Output of a DFT surrogate for real and hypothetical materials:

crystal & functional & remark & result \\
\hline
Hg0.0625Cd0.9375S0.25Se0.75/Zn0.625Mg0.375Te on In0.17Ga0.83As(110) & ML-HSE06 + spin-orbit coupling & this method failed a lab check & VBO (Hg$_{0.0625}$Cd$_{0.9375}$S$_{0.25}$Se$_{0.75}$ relative to Zn$_{0.625}$Mg$_{0.375}$Te) -0.79 eV \\
amorphous Si52La35Y13 oxynitride with 31% N & ML-r2SCAN & a learned potential made the glass & ΔE$_{f}$ -2.73 eV atom⁻¹ \\